Approximate values: calculated results with some random noise added.

In this work, the valence-band offset (In<sub>0.8125</sub>Ga<sub>0.1875</sub>P minus In<sub>0.5625</sub>Ga<sub>0.4375</sub>As<sub>0.875</sub>P<sub>0.125</sub>) for the In<sub>0.8125</sub>Ga<sub>0.1875</sub>P/In<sub>0.5625</sub>Ga<sub>0.4375</sub>As<sub>0.875</sub>P<sub>0.125</sub> interface grown on InP(001) at the approximate HSE06 + spin-orbit coupling level is -0.19 eV.
Estimated GB segregation energy at the energetically preferred site for Fe in the Pt matrix (T = 650 K) (approximate r²SCAN): 0.11 eV.
Our approximate r²SCAN estimate of the E(impurity at interface) − E(impurity in bulk Ge) for the Ge/Si<sub>0.25</sub>Ge<sub>0.75</sub>(001) heterojunction with an interfacial Ge or Si atom replaced by Al (0.79 × 10¹⁴ atoms per square centimeter) (remark: the alloy is an ordered stand-in) is 0.0 eV.
Approximate HSE06 transition level ε(2+/+) measured down from the CBM for an Y–Cl defect pair (Y<sub>Al</sub>–Cl<sub>O</sub>) in alpha-aluminum oxide (R-3c): 8.02 eV.
In approximate r²SCAN, the transition level ε(2-/3-) measured from the VBM associated with a vacancy–B defect pair (Vac<sub>Ga</sub>–B<sub>Ga</sub>) in zinc-blende gallium(III) arsenide (F-43m) (remark: B_Ga–v_Ga can rearrange into a lower defect) is 0.9 eV.
